1L-MoSi2N4 supported on RhTe2 by ML-r2SCAN+rVV10 => ideal work of separation (unrelaxed) 0.29 J/m2
Ir(111) on BaO(110) (rock salt structure) by ML-r2SCAN+rVV10 with HSE06 band edges => n-type SBH 1.34 eV
amorphous Hf45Al33Ta22 oxide by ML-r2SCAN+rVV10 (remark: a learned potential made the glass) => volumetric mass density 7.50 g/cm^3
Cs2Sb7Tl(111) surface [P-1], from the bulk band edges by ML-r2SCAN meta-GGA => E_vac − E_VBM 3.72 eV
I41/amd TaBO4(100) on Pnma CsPbBr3(010) by ML-r2SCAN+rVV10 with HSE06 band edges => VBO (TaBO4 − CsPbBr3) -2.83 eV
tetragonal SrAu2O4(100)/cubic Cu(111), coincidence cell 2 by ML-r2SCAN+rVV10 (remark: this method failed a lab check) => interfacial work of separation 2.69 J/m2
Ba2GdTaO6 (barium gadolinium tantalate) [Fm-3m] by ML-r2SCAN meta-GGA => valence-band hole effective mass 2.09 mₑ
NbScTaY [P4mm] by ML-r2SCAN meta-GGA => plasma frequency 3.54 eV
Ra2SrIn2O6 [C2/m], (10-1) surface by ML-r2SCAN meta-GGA => surface formation energy 0.63 J/m2
amorphous SiO2/HfO2 with an oxide layer of 75% Ge and 25% Al by ML-r2SCAN meta-GGA (remark: a learned potential made the glass; this method failed a lab check; the HfO2 is largely crystalline) => threshold voltage shift ΔVth 0.022 V
Ca2SiO4 [Pna21] by ML-r2SCAN meta-GGA => E_f -3.30 eV per atom
amorphous S71Al24Sc5 oxynitride with 24% N by ML-HSE06 hybrid DFT (remark: a learned potential made the glass) => estimated electronic gap counting tail states 4.30 eV
tetragonal SnO2(100)/trigonal CaCd2Sb2(0001) interface by ML-r2SCAN+rVV10 with HSE06 band edges => VBO (SnO2 − CaCd2Sb2) -3.51 eV
CrHfSe4Tl [P2/m] by ML-r2SCAN+rVV10 => valence-band hole effective mass 0.47 mₑ
junction between InP and In0.125Al0.6875Ga0.1875As0.875P0.125 on GaSb(001) by ML-HSE06 + spin-orbit coupling (remark: this method failed a lab check) => VBO (InP − In0.125Al0.6875Ga0.1875As0.875P0.125) -0.19 eV
MgSi8Sn7Te24 [P-31m], Sn and Si on each other's sites, charge: 0 by ML-r2SCAN+rVV10 => E_f (close antisite pair) 0.70 eV
glassy (MgO)0.75(ZrO2)0.21(PbO)0.04 by ML-r2SCAN+rVV10 (remark: a learned potential made the glass) => Young's modulus E 122 GPa
Cs2Ge4O12Sr3 [C2/m] by ML-r2SCAN meta-GGA => G 27.0 GPa
GaN channel with a LaNbO4 dielectric by ML-r2SCAN with hybrid band edges (remark: a learned potential made the glass; this method failed a lab check) => ΔEc (LaNbO4 relative to GaN) 1.39 eV
Ge2SiTi2 [P21/m] by ML-r2SCAN meta-GGA => estimated bandgap 0.00 eV
junction between Ba0.5Pb0.5Hf0.25Sn0.75O3 and SrHfO3 on BaTiO3(001) by an ML model of a dielectric-dependent hybrid + spin-orbit coupling (remark: this method failed a lab check) => VBO (Ba0.5Pb0.5Hf0.25Sn0.75O3 − SrHfO3) 0.58 eV
4H-SiC(0001) contacted by Cr3Ge by ML-r2SCAN meta-GGA => interfacial energy σ 2.46 J/m2
PbCH5SBr3 [R3m] by ML-HSE06 hybrid DFT => electronic contribution to the dielectric constant 4.18
crystalline OsPt on amorphous HfO2 by ML-r2SCAN meta-GGA (remark: a learned potential made the glass; this method failed a lab check) => EWF 5.04 eV